Estimates for ideal, clean interfaces

orthorhombic YSi(111)/hexagonal Nb₃S₄(101̄0) by ML-estimated r2SCAN+rVV10 → W_sep 1.99 J/m2
hcp Os(101̄1)/orthorhombic PdSi(101) by ML-estimated r2SCAN+rVV10 → W_sep 4.29 J/m2